Estimates, from a fitted model

Columns: ML-estimated formation energy [eV/atom]; ML-estimated thermal conductivity [W/(m K)]
LaNiAu₃O₇ (space group Cmme) = -1.17 3.06
Co₂ZrMg = -0.22 33.6
CaTa₃ = 0.13 16.4
CaBF₅ = -3.61 3.12
Yb₃Fe₅O₁₂ = -2.49 5.2
Sr(AgO)2 = -1.33 1.39
Sr₂GeO₄ = -2.86 2.61
NbAl1.76Pt0.24 = -0.53 10.3